Approximate values: calculated results with some random noise added.

Estimated binding energy (positive if they attract) (B_Si(-1) + Sn_Si(0) → B_Si–Sn_Si(-1)) for B on Si's site next to Sn on Si's site in α-quartz SiO2 (P3221) (approximate PBE0): 0.6 eV.
The approximate HSE06+SOC functional places the shift of the electron barrier for B replacing Ge at site 3 of an amorphous Ti0.50(Si,Ge)0.50 film in contact with Si0.5Ge0.5 (sample 13, coordination: 5 Ti, 1 Ge, 1 Si) at -0.16 eV.
Note that the approximate HSE06 binding energy (positive if they attract) (between neutral defects) for a substitutional sodium impurity at the tin site neighboring an oxygen vacancy (Na_Sn–V_O) in tetragonal OSn is 0.51 eV.
For migration of the Al_Zn–V_Zn pair in zinc blende SZn (F-43m, No. 216, -1 charge state), we find the approximate r2SCAN top of the highest hop in which the guest moves to be 1.3 eV.
With exchange and correlation described by approximate r2SCAN (VASP, relaxed), the segregation energy from the bulk for the P-for-Si substitution at plane 5, site 8 (4-fold coordinated by Si) in wide sample 1 of the a-Ti0.50Si0.50-on-Si contact is about -0.17 eV.
Entry for Yb deposited on Ga2AsP(110) (remark: this method failed a lab check: a barrier's change between two contacts on one III–V crystal; this method failed a lab check: a barrier's change between two nitrides or other such compounds on Si or Ge): approximate r2SCAN with HSE06 band edges electron barrier = 0.9 eV.
Based on approximate PBE0, the transition level above valence band (+1/0) for a substitutional tantalum impurity at the hafnium site (Ta_Hf) in monoclinic HfO2 is estimated at about 5.14 eV.
With exchange and correlation described by approximate HSE06, the binding energy (positive if they attract) (Fermi level at the host's own trapped hole's level) for a substitutional fluorine impurity at the oxygen site neighboring an interstitial hydrogen atom (F_O–H_i) in baddeleyite (O2Zr) is about -0.41 eV.
The electron barrier from the first layer into the second for AlSb/InAs on GaSb(001), according to approximate HSE06+SOC, is about -1.32 eV.
At the approximate r2SCAN+rVV10 with HSE06 band edges level, the hole barrier from the lower sheet into the upper for ZrNCl on MoSe2 (remark: this method failed a lab check: barrier for holes) is 1.46 eV.
The transition level above valence band (0/-1) that approximate r2SCAN assigns to a substitutional lithium impurity at the magnesium site neighboring a substitutional scandium impurity at the magnesium site (Li_Mg–Sc_Mg) in B1 MgO (remark: at or just beyond a band edge in HSE06) is 5.8 eV.
We report the approximate HSE06 transition level above valence band (+1/0) for a substitutional calcium impurity at the aluminum site neighboring a substitutional yttrium impurity at the aluminum site (Ca_Al–Y_Al) in alpha-Al2O3 (R-3c, No. 167) as about 0.34 eV.
